Output of a DFT surrogate for real and hypothetical materials (not simulated directly):

NaNbOCl<sub>4</sub> (C2) / ML-HSE06 hybrid DFT / electronic contribution to the dielectric constant: 3.3
NiSi<sub>2</sub>Sb (P3m1) / ML-HSE06 hybrid DFT / predicted bandgap: 0.0 eV